{"compound": "ordered Sn0.125Ge0.875P2", "space_group": "No. 6", "method": "ML-r²SCAN, without spin-orbit coupling, averaged at 300 K, over all directions", "average hole effective mass [mₑ]": 0.70}
{"compound": "Pa-3 MgSe2(100)/P-31m BaSb2O6(11-20) heterojunction", "method": "ML-r²SCAN+rVV10 with HSE06 band edges", "hole barrier from MgSe2 into BaSb2O6 [eV]": 3.07}
{"compound": "1L PtS2/Sb(0001) interface", "method": "ML-r²SCAN+rVV10 with HSE06 band edges", "remark": "this method failed a lab check", "barrier height Φ_Bn [eV]": 0.45}
{"compound": "Ag2SnSiS4", "space_group": "Pmn21", "system": "(120) surface", "method": "ML-r²SCAN+rVV10", "surface energy σ [J m⁻²]": 0.35}
{"compound": "C9H9BrN2O4", "space_group": "No. 2", "method": "ML-r2SCAN", "bulk modulus B_0 [GPa]": 13.0}
{"compound": "CaYPtFe", "space_group": "No. 38", "method": "ML-r2SCAN", "plasma energy ħω_p [eV]": 2.24}
{"compound": "amorphous Si0.46Mg0.3Ta0.16La0.08O1.74", "method": "ML-r2SCAN", "remark": "a learned potential made the glass", "estimated gap with tail states [eV]": 4.12}
{"compound": "NaGaS2", "space_group": "No. 15", "method": "ML-r2SCAN", "electronic part of the relative permittivity (ε_el)": 4.34}
{"compound": "RbCaNpBr6", "space_group": "No. 163", "method": "ML-r²SCAN+U+rVV10", "hole mass [mₑ]": 28.5}
{"compound": "K3YSn2HgCl12", "space_group": "P-31c", "method": "ML-r²SCAN+rVV10", "conduction-band effective mass [mₑ]": 1.39}
{"compound": "RaSi7As10", "space_group": "No. 1", "method": "ML-r2SCAN", "formation energy per atom [eV/atom]": -0.24}
{"compound": "CuMgVO4", "space_group": "Cmcm", "system": "H on O's site", "method": "ML-r²SCAN with HSE06 band edges", "remark": "further charges may be stable", "(0/+1) thermodynamic transition level above the valence band edge [eV]": 1.19}
{"compound": "I4/mmm TiAl3(112)/Pm-3m NiAl(110)", "method": "ML-r²SCAN+rVV10", "remark": "this method failed a lab check", "work of separation [J m⁻²]": 3.18}
{"compound": "Cs3Li2CuSeS2", "space_group": "Pmmn", "method": "ML-HSE06", "electronic part of the relative permittivity (ε_el)": 3.90}
{"compound": "La35ScMo6O72", "space_group": "No. 1", "method": "ML-r2SCAN", "conduction-band effective mass [mₑ]": 19.3}
{"compound": "AuGa2 on Si(001), with segregated Ir", "method": "ML-r²SCAN with HSE06 band edges", "remark": "this method failed a lab check", "barrier height Φ_Bn [eV]": 0.64}
{"compound": "LiC", "space_group": "P-6m2", "system": "(0001) surface", "method": "ML-r2SCAN", "surface energy σ [J m⁻²]": 0.37}
{"compound": "a-HfO2 with a crystalline In3Mn metal gate, with 7 interfacial O atoms per nm²", "method": "ML-r2SCAN", "remark": "a learned potential made the glass; this method failed a lab check", "effective metal work function [eV]": 4.82}
{"compound": "La3AgGa2", "space_group": "P-3m1", "system": "neutral La vacancy, La-rich", "method": "ML-r2SCAN", "ΔE_f [eV]": 1.92}
{"compound": "Na3HSe2O8 (100)", "space_group": "No. 15", "system": "from the bulk band edges", "method": "ML-r2SCAN", "ionization energy [eV]": 6.91}
{"compound": "Zr11Ga8Rh4", "space_group": "P31c", "method": "ML-r2SCAN", "bulk modulus B_0 [GPa]": 132}
{"compound": "Tl2ZnSnS4", "space_group": "No. 7", "system": "Li-on-Zn substitution", "method": "ML-HSE06", "remark": "further charges may be stable", "(-1/0) thermodynamic transition level above the valence band edge [eV]": 0.15}
{"compound": "Fm-3m Li3Sb(100)/Fm-3m K2Pt(110) heterojunction", "method": "ML-r²SCAN+rVV10 with HSE06 band edges", "hole barrier from Li3Sb into K2Pt [eV]": 1.58}
{"compound": "amorphous Ge26Ga26S48", "method": "ML-r²SCAN+D3", "remark": "a learned potential made the glass", "formation energy [eV/atom]": -0.39}